crystal & space group & case & theory & ionization potential (IP) [eV] \\
\hline
chalcopyrite CdSb$_2$Si (110) surface & - & from the bulk band edges & ML-HSE & 4.8 \\
K2Ti6O13 & C2/m & (100) surface, from the bulk band edges & ML-HSE & 6.8 \\